Machine-learning estimates, not calculations

VIr3(110)/Cu2ZnGeS4(110) stack by estimated r2SCAN+rVV10 (remark: this method failed a lab check: work of separation) -> W_sep 1.97 J/m²
LiPb(11-20)/LiF(100) stack by estimated r2SCAN+rVV10 (remark: this method failed a lab check: work of separation) -> W_sep 0.41 J/m²
Cu(001) coating on scheelite-type PbWO4(101) by estimated r2SCAN+rVV10 (remark: this method failed a lab check: a work of adhesion's change between two substrates) -> W_sep 0.72 J/m²
P2O5(100)/BeS(100) stack by estimated r2SCAN+rVV10 -> W_sep 0.62 J/m²
Pm-3m Ti3AlN(110) on F-43m CdS(100) by estimated r2SCAN+rVV10 (remark: this method failed a lab check: work of separation) -> W_sep 3.14 J/m²
Al(100)/LaCuO3(01-12) stack by estimated r2SCAN+rVV10 -> W_sep 7.21 J/m²
Rb2TeCl6(111)/NiCl2(0001) stack by estimated r2SCAN+rVV10 -> W_sep 0.23 J/m²
HoTl(110)/Cu3VS4(100) stack by estimated r2SCAN+rVV10 (remark: this method failed a lab check: work of separation) -> W_sep 1.78 J/m²